Machine-learning estimates, not calculations

{"formula": "film of NiSb (10-10) on ScB12 (110)", "xc": "ML-r2SCAN+rVV10", "ideal work of separation (W_sep) [J m-2]": 1.66}
{"formula": "Pnma FeB(001) on F-43m ZnTe(110)", "xc": "ML-r2SCAN+rVV10", "remark": "this method failed a lab check: work of separation", "ideal work of separation (W_sep) [J m-2]": 1.16}
{"formula": "film of MoN (10-10) on AgBr (100)", "xc": "ML-r2SCAN+rVV10", "remark": "this method failed a lab check: work of separation", "ideal work of separation (W_sep) [J m-2]": 1.09}
{"formula": "film of PdCu3 (111) on In4Te3 (010)", "xc": "ML-r2SCAN+rVV10", "remark": "this method failed a lab check: work of separation", "ideal work of separation (W_sep) [J m-2]": 0.86}
{"formula": "film of Cu3Au (111) on AlGaN2 (010) [wurtzite (10-10)]", "xc": "ML-r2SCAN+rVV10", "remark": "this method failed a lab check: work of separation", "ideal work of separation (W_sep) [J m-2]": 1.86}
{"formula": "Fd-3m ZrW2(100) on Fm-3m LuS(100)", "xc": "ML-r2SCAN+rVV10", "ideal work of separation (W_sep) [J m-2]": 2.78}
{"formula": "film of ZrH2 (112) on CuS (0001)", "xc": "ML-r2SCAN+rVV10", "ideal work of separation (W_sep) [J m-2]": 2.5}
{"formula": "film of RbBr (100) on ScAlCO (01-12)", "xc": "ML-r2SCAN+rVV10", "ideal work of separation (W_sep) [J m-2]": 0.32}
{"formula": "film of Mo3Ga (111) on CrGeTe3 (0001)", "xc": "ML-r2SCAN+rVV10", "remark": "this method failed a lab check: work of separation", "ideal work of separation (W_sep) [J m-2]": 2.18}
{"formula": "film of Rh (111) on TcP3 (100)", "xc": "ML-r2SCAN+rVV10", "remark": "this method failed a lab check: work of separation", "ideal work of separation (W_sep) [J m-2]": 3.68}
{"formula": "film of SrBiO3 (010) on Te2SO7 (010)", "xc": "ML-r2SCAN+rVV10", "ideal work of separation (W_sep) [J m-2]": 0.4}
{"formula": "Al (111) on a baddeleyite-type HfO2 (111) substrate", "xc": "ML-r2SCAN+rVV10", "remark": "this method failed a lab check: a work of adhesion's change between two substrates", "separation work [J m-2]": 1.15}
{"formula": "Tl (0001) on a Ti-ended CaTiO3 (010) substrate", "xc": "ML-r2SCAN+rVV10", "remark": "this method failed a lab check: a work of adhesion's change between two substrates", "separation work [J m-2]": 0.58}
{"formula": "film of TaC (100) on LaBi (100)", "xc": "ML-r2SCAN+rVV10", "ideal work of separation (W_sep) [J m-2]": 1.11}
{"formula": "film of TmMg (100) on MnAl (201)", "xc": "ML-r2SCAN+rVV10", "ideal work of separation (W_sep) [J m-2]": 2.72}
{"formula": "film of Ir2P (110) on KAuO2 (001)", "xc": "ML-r2SCAN+rVV10", "remark": "this method failed a lab check: work of separation", "ideal work of separation (W_sep) [J m-2]": 0.42}
{"formula": "film of Nb5B6 (010) on TaN (10-10) (P-6m2)", "xc": "ML-r2SCAN+rVV10", "ideal work of separation (W_sep) [J m-2]": 3.76}
{"formula": "film of CaF2 (111) on GeSe (100)", "xc": "ML-r2SCAN+rVV10", "ideal work of separation (W_sep) [J m-2]": 0.29}
{"formula": "film of NdSb (100) on Ti3SiC2 (10-12)", "xc": "ML-r2SCAN+rVV10", "ideal work of separation (W_sep) [J m-2]": 1.56}
{"formula": "film of TiIr3 (111) on Ni3S2 (10-11)", "xc": "ML-r2SCAN+rVV10", "ideal work of separation (W_sep) [J m-2]": 2.85}
{"formula": "film of LiZn (111) on Sr3GaN3 (0001)", "xc": "ML-r2SCAN+rVV10", "remark": "this method failed a lab check: work of separation", "ideal work of separation (W_sep) [J m-2]": 1.5}
{"formula": "Zr (0001) on an AlPO4 (10−12) substrate", "xc": "ML-r2SCAN+rVV10", "remark": "this method failed a lab check: a work of adhesion's change between two substrates", "separation work [J m-2]": 1.89}
{"formula": "film of BaO2 (001) on Ho2O2Se (0001)", "xc": "ML-r2SCAN+rVV10", "ideal work of separation (W_sep) [J m-2]": 0.64}
{"formula": "I41/amd Mo2N(100) on Fm-3m ErAs(100)", "xc": "ML-r2SCAN+rVV10", "ideal work of separation (W_sep) [J m-2]": 2.27}